Machine-learning estimates, not calculations

| crystal | case | functional | binding energy for Cu_Zn(-1) + Be_i(+2) → Cu_Zn–Be_i(+1) [eV] |
|---|---|---|---|
| zinc-blende ZnTe | Cu occupying one Zn site paired with interstitial Be at nearest-neighbour distance | ML-estimated HSE06 | 1.03 |